Surrogate-model predictions for materials that may not exist (not simulated directly):

We ran ML-DFT-r2SCAN on C5Hf2O4Zr6 (#8) and found that its predicted band gap is 0.00 eV.
When CInSeY (#166) (temperature: 300) is calculated with ML-DFT-r2SCAN, the mean lattice thermal conductivity with one isotope of each element at 300 K by the Boltzmann equation in r2SCAN is 7.5 W/(m K).
When a neutral O vacancy in BaMo2TcO9 (P-3m1) (O-rich) is calculated with ML-DFT-r2SCAN, the formation energy is 4.08 eV.
We ran ML-DFT-r2SCAN on amorphous Si0.69Ca0.22P0.09O1.82 (remark: a learned potential made the glass) and found that its static dielectric constant is 5.73.
When BaMnO8V2 (#12) is calculated with ML-r2SCAN+U, the electron effective mass is 4.4 m_e.
When the (10-11) LiS4Ti2V surface (#164) is calculated with ML-RPBE, the adsorption energy of OH by RPBE is -1.01 eV.
We ran ML-DFT-HSE06 on the point defect Mg_{Ca} in CaMg3N4Ti (#88) (remark: further charges may be stable) and found that its transition level above valence band (+1/0) is 0.16 eV.
When AgNbO3/BiAl0.25Sc0.75O3 on Sr0.5Ca0.5HfO3(001) is calculated with an ML model of a dielectric-dependent hybrid + SOC (remark: this method failed a lab check), the electron barrier from the first layer into the second is 1.10 eV.
We ran ML-r2SCAN with HSE06's shift on amorphous W0.26S0.74 (remark: a learned potential made the glass; this method failed a lab check) and found that its predicted Tauc gap is 2.06 eV.
When CoO5Sn2 (#15) is calculated with ML-DFT-HSE06, the predicted band gap is 2.05 eV.
We ran ML-r2SCAN with HSE06's shift on amorphous Zn69B31 oxide (remark: a learned potential made the glass; this method failed a lab check) and found that its predicted Tauc gap is 3.30 eV.
We ran ML-r2SCAN+rVV10 on Sr3BiN (100) (Pm-3m)/HfGeO4 (103) (I41/a) (remark: this method failed a lab check) and found that its work of separation is 2.44 J/m².
We ran an ML model of the study of adsorption in HSE06 (starting from r2SCAN's structures) on the (100) ordered Cs0.5K1.5Na3TlO4 surface (#11) and found that its adsorption energy of F by HSE06 is 0.28 eV.
When a Nb (110) coating on Zr-ended ZrB2 (0001) (aluminium diboride structure) is calculated with ML-r2SCAN+rVV10 (remark: this method failed a lab check), the work of separation is 4.26 J/m².
We ran ML-r2SCAN+rVV10 on BaMgS2 (#62) (remark: without LO-TO splitting) and found that its highest zone-center phonon is 395 cm-1.
We ran ML-DFT-r2SCAN on CdF6Sn (#225) and found that its hole mass is 2.19 m_e.
We ran ML-r2SCAN+U on BaNpO3 (#221) (at 300 K) and found that its isotopically pure lattice thermal conductivity is 4.3 W/(m K).
We ran ML-r2SCAN+rVV10 on amorphous Te74Y22B4 oxide (remark: a learned potential made the glass) and found that its Young's modulus is 48.5 GPa.
We ran ML-DFT-r2SCAN on FrV3O8 (P-3) and found that its formation energy is -2.53 eV/atom.
We ran ML-DFT-r2SCAN on a dilute Mo impurity in rhodium (Rh) and found that its heat of solution from its element is -1.04 eV.
When a neutral Se vacancy in Ag3NpSeO3 (R3c) (Se-rich) is calculated with ML-DFT-r2SCAN, the formation energy is 1.50 eV.
When amorphous Al0.6Ge0.4O1.7 is calculated with ML-r2SCAN+rVV10 (remark: a learned potential made the glass), the density is 3.80 g/cm³.
When the (010) Ca3O9Tl4 surface (#12) is calculated with ML-DFT-r2SCAN, the surface energy is 0.89 J/m2.
We ran ML-r2SCAN+rVV10 on SmRh (110) (Pm-3m)/Na2S5 (011) (Pnma), coincidence cell 3 (remark: this method failed a lab check) and found that its work of separation is 2.67 J/m².
We ran ML-DFT-r2SCAN on amorphous silicon tantalum titanium oxynitride (Ta/(Si+Ta+Ti) = 0.16, Ti/(Si+Ta+Ti) = 0.1, N/(N+O) = 0.12) (remark: a learned potential made the glass) and found that its predicted gap with tail states is 2.54 eV.
When ZnS0.6875Te0.3125/Si0.40625Ge0.59375 on ZnS0.5Se0.5(001) is calculated with ML-HSE06 + SOC (remark: this method failed a lab check), the electron barrier from the first layer into the second is -0.17 eV.
When 1L-GaS contacted by CoSi2 (111) is calculated with ML-r2SCAN+rVV10, the unrelaxed work of separation is 0.30 J/m².
When the point defect I_{Te} in bismuth telluride (Bi2Te3) (#12) is calculated with ML-DFT-HSE06 (remark: further charges may be stable), the transition level above valence band (+1/0) is 0.58 eV.
We ran ML-DFT-HSE06 on Cl2F4K2Mn (#139) and found that its predicted band gap is 3.30 eV.
When Sc5Si3 (0001) (P63/mcm)/MgO2H2 (0001) (P-3m1) is calculated with ML-r2SCAN+rVV10 (remark: this method failed a lab check), the work of separation is 1.01 J/m².
We ran ML-DFT-r2SCAN on AgCuO4Pd (#74) and found that its plasma frequency is 1.15 eV.
When a Sb (0001) coating on YVO4 (100) (zircon structure) is calculated with ML-r2SCAN+rVV10 (remark: this method failed a lab check), the work of separation is 0.32 J/m².